Surrogate-model predictions (not first-principles results).

Ba₃SnSb₄ in Pmn2₁ by ML-HSE06 → estimated E_g 0.54 eV
K4CaI6 in R-3c by ML-HSE06 → estimated E_g 4.88 eV
Rb₂IrTe₃O₁₂ in C2/m by ML-HSE06 → estimated E_g 1.48 eV
Si₁₃H₁₁ClCuN₃ in Cmc2₁ by ML-HSE06 → estimated E_g 2.54 eV
Sm3Lu13O24 in C2 by ML-HSE06 (remark: 4f levels left out) → estimated E_g 5.34 eV
SrKPS₄ in I4̄ by ML-HSE06 → estimated E_g 3.84 eV
CaCuSi4O10 in P4/ncc by ML-PBE0 → estimated E_g 5.49 eV
ScInTe3 in Cmc21 by ML-G0W0 with spin-orbit coupling → estimated E_g 1.27 eV
MgMnTiPo₃S in P4₁ by ML-HSE06+D3 → estimated E_g 0.84 eV
Sr₂CaGaN₃ in P1̄ by ML-GW (G0W0 from r2SCAN) → estimated E_g 2.46 eV
NaAgPdSe2 in Cmc21 by ML-HSE06 → estimated E_g 0.51 eV
Ca4TiFe4N9 in Fmmm by ML-HSE06 → estimated E_g 0.00 eV
CaZnSnSiP4 in Pc by ML-HSE06 → estimated E_g 1.78 eV
ReTe₈Se₇O₃₂ in P1 by ML-HSE06 → estimated E_g 2.47 eV
HfZr₂O₃ in P3̄1m by ML-HSE06 → estimated E_g 0.00 eV
Na₂BaNb₂O₇ in I4/mmm by ML-HSE06 → estimated E_g 2.92 eV